These calculated values have been blurred a little, so none is exact

Task: estimate the approximate HSE result for S migration by the vacancy mechanism in HfO2 in P21/c (monoclinic, on O's site, paired with a vacancy of O, charge +2).
Answer: 2D migration barrier in the (1 0 0) plane 2.15 eV